In place of calculations or measurements, all entries below give a machine-learned model's estimate of what the named method would yield. Some random noise has been added.

With ML-predicted HSE06, the cluster binding energy (isolated neutral vacancy and dopants minus the neutral cluster) for a cluster of one B and two Zn substituted next to a vacancy in germanium is 2.0 eV.
Applied to RuAl(110) on B-ended aluminium diboride-type ZrB2(0001) with 8.4e14 atoms/cm² of F between them (remark: this method has passed no lab check, and failed one on pairs that react), ML-predicted r2SCAN+rVV10 gives the relaxed separation work (lower of the values for leaving the impurity on the film or on the substrate) as 0.9 J/m².
The predicted pair binding energy (neutral charge states, negative if unbound) for substitutional Co on the Si site and the Co_i defect in adjacent positions in the SiGe lattice, using ML-predicted HSE06, is 1.9 eV.
Our ML-predicted r2SCAN estimate of the segregation energy (final minus initial energy as the dopant leaves the semiconductor interior for the best interface site) for substitutional P on the Si site where ScSb meets Si(001) (remark: an idealized interface) is -0.98 eV.
For a system consisting of substitutional O on the Te site adjacent to interstitial Ti in CdTe, the ML-predicted HSE06 pair stabilization energy (energy saved by combining two neutral defects into a neutral complex) is 1.9 eV.
The ML-predicted HSE06 number for the neutral binding energy (referenced to the two isolated neutral defects, positive if pairing is favoured) of Na at an interstitial site and one W atom in place of a host Ge atom on neighbouring sites in germanium is 0.8 eV.
With the ML-predicted r2SCAN+rVV10 functional, the work of adhesion (energy per area to part the interface into relaxed surfaces, leaving the impurity where the energy is lower) for the W(110)/LaAlO3(10-14) (rhombohedral perovskite structure) junction incorporating 9.9 atoms of Mg per square nanometre (remark: this method failed a lab check: a work of adhesion's change between two substrates) works out to about 2.1 J/m2.
Applied to the O-on-Si substitution and the Ni_i defect in adjacent positions in the SiGe, ordered as zinc blende (the real alloy is random) lattice (remark: all defects neutral), ML-predicted HSE06 gives the pairwise binding energy as about 1.33 eV.
We consider rutile GeO2 with the Y-on-Ge substitution sitting right next to one C atom in place of a host Ge atom (remark: all defects neutral), for which the ML-predicted HSE06 binding energy is 0.7 eV.
Note on RuAl(110) bonded to β-gallia-type Al2O3(100) with 8.2 atoms of C per square nanometre in between (remark: not checked against measurements): interfacial work of separation with ML-predicted r2SCAN is 0.1 J/m2.
Note that the ML-predicted HSE06 binding energy (drop in energy from two distant neutral defects to one neutral pair) for the nearest-neighbour pair of an empty S lattice site and an extra Hf atom between lattice sites in bulk 2H-WS2 is 2.3 eV.
ML-predicted r2SCAN | the Cu(111)/In2O3(0001) (corundum structure) interface after the addition of 7.6 H atoms per square nanometre (remark: not checked against measurements) | relaxed work of separation | about 0.54 J/m²
What does ML-predicted r2SCAN+rVV10 give for the relaxed separation work of the Ru(0001)/BaO-ended BaZrO3(001) (cubic perovskite structure) boundary decorated with 1.9e14 atoms/cm² of Cl (remark: this method failed a lab check: a work of adhesion's change between two substrates)? 0.5 J/m2.
Using ML-predicted HSE06, we find that the neutral-pair binding energy for the S_i defect directly beside P on the O sublattice in SiO2 (P3221) is 2.6 eV.
ML-predicted HSE06 predicts the pair binding energy (neutral charge states, negative if unbound) for zinc-blende GaSb containing Cl substituting for Sb and the N-on-Sb substitution as nearest neighbours to be 1.0 eV.
Using ML-predicted HSE06, we find that the pair dissociation energy (energy needed to split the neutral pair into isolated neutral defects) for the 1NN complex of Ba on the Cd sublattice with an interstitial Pd atom in CdTe is 0.73 eV.
We report the ML-predicted HSE06 total binding energy (neutral cluster relative to all its separate neutral parts, positive if bound) for a monovacancy with one B and one Te substituted in its first shell in Si as 3.9 eV.
The ML-predicted r2SCAN prediction for the work of adhesion (energy per area to part the interface into relaxed surfaces, leaving the impurity where the energy is lower) of zinc blende-type SiC(110) coated with Ni(001), with an amount of B equivalent to 3/4 ML at the boundary (remark: not checked against measurements) is about 3.0 J/m².
